| Crystal | Space group | System | Theory | Remark | Result |
|---|---|---|---|---|---|
| Sr₂TiO₃(TeO₃) | R3 | - | ML-r2SCAN | without LO-TO splitting | maximum zone-center phonon frequency (no LO-TO splitting) 773 cm-1 |
| AgMg (110)/tetragonal zirconia-type ZrO₂ (001) interface | - | - | ML-r²SCAN+rVV10 | this method failed a lab check | work of separation (WoS) 1.14 J/m^2 |
| V₃Pd contact to AlP (001) | - | - | ML-r2SCAN | - | γ_int 0.58 J/m^2 |
| CaNi₃CuB | P6/mmm | - | ML-r2SCAN | - | ω_p 3.61 eV |
| Fd-3m ZnGa2O4(100) on P-4m2 Ga2AsP(100) [zincblende (110)] | - | - | ML-r²SCAN+rVV10 with HSE06 band edges | - | valence band offset of ZnGa₂O₄ with respect to Ga₂AsP -3.28 eV |
| BeAlIn₃Te₄S₂ | P-1 | - | ML-r²SCANh | - | low-frequency dielectric constant 10.5 |
| ordered Ba₃Sb₁.₅P₀.₅ | P2₁/c | Ge_P center | ML-r²SCAN with HSE06 band edges | further charges may be stable | E(+1/0) - E_VBM 0.32 eV |
| cubic TaN (100)/rhombohedral InSe (0001) | - | - | ML-r²SCAN+rVV10 with HSE06 band edges | this method failed a lab check | Schottky barrier to the conduction band -0.02 eV |
| BaCaF | P4/nmm | - | ML-r2SCAN | - | estimated VBM–CBM gap 0.00 eV |
| Na (110)/PbWO₄ (001) interface | - | - | ML-r²SCAN+rVV10 with HSE06 band edges | - | Schottky barrier to the conduction band 0.49 eV |
| AgAlSeS | Cc | V_Se center | ML-HSE06 | further charges may be stable | E(0/-1) - E_VBM 2.21 eV |
| Y3MgAgAu2Ga2 | Amm2 | - | ML-r2SCAN | - | bulk modulus K 87 GPa |